Properties predicted by machine learning for known or invented materials (not calculations).

| formula | symmetry | case | functional | remark | result |
|---|---|---|---|---|---|
| Si₀.₇Sr₀.₃O₁.₇/4H-SiC interface | - | - | ML-r2SCAN with hybrid band edges | a learned potential made the glass; this method failed a lab check | conduction band offset (CBO, Si₀.₇Sr₀.₃O₁.₇ minus 4H-SiC) 2.11 eV |
| amorphous La52Al29Si19 oxide | - | - | ML-r²SCAN | a learned potential made the glass | estimated gap with tail states 4.27 eV |
| Au1 B14 Ga12 Ru7 Y46 | P6̄2m, #189 | - | ML-r²SCAN | - | intraband plasma frequency 1.35 eV |
| Cs1 Ga1 O10 P2 U1 | Pnma, #62 | - | ML-HSE06, on the structure from r2SCAN+U | - | high-frequency relative permittivity 2.67 |
| As2 Cs1 H2 O8 Sc1(11̄1) | P1̄, #2 | from the bulk band edges | ML-r²SCAN | - | ionization potential (IP) 7.48 eV |
| Al2 Bi2 La1 Nb1 O11 | P1̄, #2 | - | ML-r2SCANh | - | low-frequency dielectric constant 29.2 |
| Sc₂O₃(110) covered by Ga(010) | - | - | ML-r2SCAN+rVV10 | this method failed a lab check | work of interfacial separation per unit area 0.87 J m⁻² |
| magnesium cadmium telluride (Mg₂CdTe₃) | Cmc2₁, #36 | (110) facet | ML-r²SCAN | - | specific surface energy 0.30 J m⁻² |
| cesium uranium tungsten oxide (Cs₂UWO₆) | P2₁/c, #14 | - | ML-r2SCAN+U | - | enthalpy of formation -2.65 eV per atom |
| Sb(0001) [R3̄m]/ZrO₂(111) [Fm3̄m] | - | - | ML-r2SCAN+rVV10 with HSE06 band edges | this method failed a lab check | electron injection barrier 1.40 eV |
| Sr2CuO2ICl | I4mm | - | ML-HSE06 | - | estimated energy band gap 2.24 eV |
| LaPd5Ga | P-4 | - | ML-r²SCAN | - | incompressibility 129 GPa |